* Na₁₆Br₈O₂₁ in No. 1, (011̄) facet: ML-r²SCAN surface energy 0.29 J/m2
* Hf₂Pd₂AlSb in No. 122: ML-r²SCAN electronic contribution to the dielectric constant 18.4
* MnCo₇ in No. 225, (331) facet: ML-r²SCAN surface energy 2.56 J/m2
* glassy Si₀.₅Y₀.₅O₁.₇₅: ML-r²SCAN (remark: a learned potential made the glass) energy of formation -3.38 eV per atom
* SiSn₄GeTe₆ in No. 9: ML-r²SCAN and r²SCAN+rVV10 electronic contribution to the dielectric constant 27.2
* glassy Hf₀.₈₂Ca₀.₁₅Al₀.₀₃O₁.₈₄: ML-r²SCAN with HSE06's shift (remark: a learned potential made the glass; this method failed a lab check) predicted Tauc optical gap 5.57 eV
* glassy silicon tantalum oxynitride (Si₀.₇₉Ta₀.₂₁O₁.₃₇₈N₀.₄₈₄): ML-r²SCAN (remark: a learned potential made the glass) energy of formation -2.33 eV per atom
* Ge₅P₄ in No. 119: ML-r²SCAN predicted band gap 0.28 eV
* melt-quenched amorphous Sn₀.₅₉Hf₀.₂₉Ge₀.₁₂: ML-r²SCAN with HSE06's shift (remark: a learned potential made the glass; this method failed a lab check) predicted Tauc optical gap 1.52 eV
* glassy B₀.₅Al₀.₃₄H₀.₁₆ (2.261 g/cc): ML-r²SCAN+rVV10 (remark: a learned potential made the glass) Young modulus 185 GPa
* YAu contact on gallium phosphide (110): ML-r²SCAN interface energy -0.38 J/m2
* RuNi₅Cu₄ in No. 12: ML-r²SCAN free-carrier plasma frequency 4.05 eV
* gallium nitride covered by LaO₁.₂₉N₀.₁₄: ML-r²SCAN with hybrid band edges (remark: a learned potential made the glass; this method failed a lab check) conduction band offset Ec(insulator) − Ec(semiconductor) 1.16 eV
* Ta₂Se₂C in No. 194, (0001) facet: ML-r²SCAN energy of nitrogen adsorption with the regularized-restored SCAN (r²SCAN) functional 2.18 eV
* Al₂₀Ga₂Ni₃Ru₅Rh₁₀ in No. 8: ML-r²SCAN B0 194 GPa
* Fm3̄m lanthanum monosulfide (100) contact on R3̄m NaTmS₂ (101̄1): ML-r²SCAN+rVV10 with HSE06 band edges (remark: this method failed a lab check; 4f levels left out) n-type barrier height 0.15 eV